A fitted model's guesses for materials that may not exist:

formula & symmetry & system & theory & result \\
\hline
cubic Sr$_2$TiSiO$_6$ & Fm$\bar{3}$m & at 300 kelvin & ML-r2SCAN meta-GGA & k$_L$ (no isotope scattering) 12 W/(m·K) \\
Ca2Mo3Se8 & P-1 & at 300 K & ML-r²SCAN+U & k$_L$ (no isotope scattering) 3.1 W/(m·K) \\
rhombohedral rubidium hexahydroxostannate(IV) & R$\bar{3}$ & at 300 kelvin & ML-r2SCAN meta-GGA & k$_L$ (no isotope scattering) 2.0 W/(m·K) \\
orthorhombic KLiThS$_3$ & Cmcm & at 300 kelvin & ML-r²SCAN+rVV10 & k$_L$ (no isotope scattering) 2.0 W/(m·K) \\
orthorhombic gallium orthotantalate & Cmmm & - & ML-r2SCAN meta-GGA & isotopically pure average lattice thermal conductivity at 300 K (r2SCAN, BTE) 13 W/(m·K) \\
orthorhombic Ba$_5$Sc$_2$O$_8$ & P2$_1$2$_1$2$_1$ & at 300 kelvin & ML-r2SCAN meta-GGA & k$_L$ (no isotope scattering) 1.2 W/(m·K) \\
tetragonal PdSWO$_6$ & P4$_2$nm & at 300 kelvin & ML-r²SCAN+U & k$_L$ (no isotope scattering) 5 W/(m·K) \\
Cu2CdSiTe2S2 & Fmm2 & temperature: 300 & ML-r2SCAN meta-GGA & isotopically pure average lattice thermal conductivity at 300 K (r2SCAN, BTE) 2.7 W/(m·K) \\
trigonal BaMgPdPtO$_6$ & P$\bar{3}$1m & - & ML-r2SCAN meta-GGA & isotopically pure average lattice thermal conductivity at 300 K (r2SCAN, BTE) 9 W/(m·K) \\
triclinic Ac$_9$HfTl$_3$PtSe$_4$O$_{18}$ & P1 & temperature: 300 & ML-r2SCAN meta-GGA & isotopically pure average lattice thermal conductivity at 300 K (r2SCAN, BTE) 1.5 W/(m·K) \\
monoclinic GaCrO$_3$ & Cc & temperature: 300 & ML-r2SCAN meta-GGA & isotopically pure average lattice thermal conductivity at 300 K (r2SCAN, BTE) 20 W/(m·K) \\
triclinic Ca$_2$Al$_3$CrS$_9$ & P1 & at 300 kelvin & ML-r2SCAN meta-GGA & k$_L$ (no isotope scattering) 1.0 W/(m·K) \\
trigonal silicon(IV) fluoride & P321 & temperature: 300 & ML-r²SCAN+rVV10 & isotopically pure average lattice thermal conductivity at 300 K (r2SCAN, BTE) 1.6 W/(m·K) \\
orthorhombic barium bismuth tantalate & Cmc2$_1$ & at 300 kelvin & ML-r2SCAN meta-GGA & k$_L$ (no isotope scattering) 1.6 W/(m·K) \\
orthorhombic Mn$_3$FeSi$_2$O$_8$ & Pmc2$_1$ & at 300 kelvin & ML-r²SCAN+U & k$_L$ (no isotope scattering) 2.9 W/(m·K) \\
monoclinic ZnMnIn$_2$F$_8$ & C2/m & at 300 kelvin & ML-r²SCAN+U & k$_L$ (no isotope scattering) 1.8 W/(m·K) \\
monoclinic KTbGeO$_4$ & P2$_1$ & at 300 kelvin & ML-r²SCAN+rVV10 & k$_L$ (no isotope scattering) 2.5 W/(m·K) \\
Cs2K2BiAu2S & P1 & at 300 K & ML-r2SCAN meta-GGA & k$_L$ (no isotope scattering) 0.32 W/(m·K) \\
orthorhombic Ba$_4$Sc$_7$Sb$_{11}$Se$_{21}$S$_{11}$ & Fdd2 & at 300 kelvin & ML-r²SCAN+rVV10 & k$_L$ (no isotope scattering) 0.7 W/(m·K) \\
Mn3O2Te & Ibam & - & ML-r2SCAN meta-GGA & isotopically pure average lattice thermal conductivity at 300 K (r2SCAN, BTE) 2.7 W/(m·K) \\
orthorhombic Si$_2$BiAsPb$_2$S$_5$ & Pca2$_1$ & temperature: 300 & ML-r2SCAN meta-GGA & isotopically pure average lattice thermal conductivity at 300 K (r2SCAN, BTE) 0.6 W/(m·K) \\
tetragonal Ca$_4$SnTe$_5$ & I4/mmm & - & ML-r2SCAN meta-GGA & isotopically pure average lattice thermal conductivity at 300 K (r2SCAN, BTE) 4 W/(m·K) \\
cubic cobalt monogermanide & P2$_1$3 & - & ML-r2SCAN meta-GGA & isotopically pure average lattice thermal conductivity at 300 K (r2SCAN, BTE) 6 W/(m·K) \\
triclinic Sm$_4$Hf$_3$O$_{12}$ & P$\bar{1}$ & at 300 kelvin & ML-r2SCAN meta-GGA & k$_L$ (no isotope scattering) 6 W/(m·K) \\
monoclinic CsSiAsTe & C2/c & temperature: 300 & ML-r2SCAN meta-GGA & isotopically pure average lattice thermal conductivity at 300 K (r2SCAN, BTE) 0.5 W/(m·K) \\
monoclinic MgAg$_2$Ge$_2$SeS$_7$ & P2$_1$/c & at 300 kelvin & ML-r2SCAN meta-GGA & k$_L$ (no isotope scattering) 0.8 W/(m·K) \\
rhombohedral Pt$_3$TiO$_8$ & R$\bar{3}$m & temperature: 300 & ML-r²SCAN+rVV10 & isotopically pure average lattice thermal conductivity at 300 K (r2SCAN, BTE) 48 W/(m·K) \\
rhombohedral Sr$_2$SeS & R3m & - & ML-r2SCAN meta-GGA & isotopically pure average lattice thermal conductivity at 300 K (r2SCAN, BTE) 5 W/(m·K) \\
monoclinic FrAgCu$_2$Se$_2$ & C2/m & at 300 kelvin & ML-r²SCAN+rVV10 & k$_L$ (no isotope scattering) 0.6 W/(m·K) \\
monoclinic Cu$_2$Ga$_2$Se$_3$Pb & C2 & - & ML-r2SCAN meta-GGA & isotopically pure average lattice thermal conductivity at 300 K (r2SCAN, BTE) 2.4 W/(m·K) \\
monoclinic BeB$_2$O$_4$ & C2/c & at 300 kelvin & ML-r2SCAN meta-GGA & k$_L$ (no isotope scattering) 94 W/(m·K) \\
Y2Cr3Bi3O12 & R3m & temperature: 300 & ML-r2SCAN meta-GGA & isotopically pure average lattice thermal conductivity at 300 K (r2SCAN, BTE) 2.0 W/(m·K) \\